Estimates for ideal, clean interfaces

crystal; functional; remark; result
NiFe2O4(100) [Imma] [spinel (110)] on SrZrO3(110) [Pm-3m]; ML-estimated r2SCAN+rVV10; -; interface separation energy 3.13 J m-2
P63/mmc Ti2GaC(0001) on Fm-3m LaN(100); ML-estimated r2SCAN+rVV10; this method failed a lab check: work of separation; interface separation energy 2.51 J m-2
CaCd2P2(10-11) [P-3m1] on GaN(10-10) [P63mc]; ML-estimated r2SCAN+rVV10; -; interface separation energy 1.14 J m-2
VB2(10-12) [P6/mmm] on Ti3AlN(110) [Pm-3m]; ML-estimated r2SCAN+rVV10; -; interface separation energy 5.05 J m-2
TiSb2(101) [I4/mcm] on TiSi2(010) [Fddd]; ML-estimated r2SCAN+rVV10; -; interface separation energy 1.99 J m-2
HfRu(110) [Pm-3m] on AuSn(0001) [P63/mmc]; ML-estimated r2SCAN+rVV10; -; interface separation energy 2.9 J m-2
Ir(111) on HfN(001) (rock salt structure); ML-estimated r2SCAN+rVV10; this method has passed no lab check, and failed one on pairs that react; work of interfacial separation per unit area 4.35 J m-2
I4/mmm In(101) on Pm-3n V3Sn(100); ML-estimated r2SCAN+rVV10; -; interface separation energy 2.17 J m-2
AuI(001) [P42/ncm] on Al2O3(0001) [R-3c]; ML-estimated r2SCAN+rVV10; -; interface separation energy 0.39 J m-2
P-6m2 ZrTe(10-10) on I4/mmm Y2BiO2(101); ML-estimated r2SCAN+rVV10; -; interface separation energy 0.75 J m-2
Pm-3m ThRh3(111) on P63/mmc Cr2AlC(0001); ML-estimated r2SCAN+rVV10; -; interface separation energy 4.86 J m-2
CoSi2(111) [Fm-3m] on Sr(0001) [P63/mmc]; ML-estimated r2SCAN+rVV10; -; interface separation energy 2.07 J m-2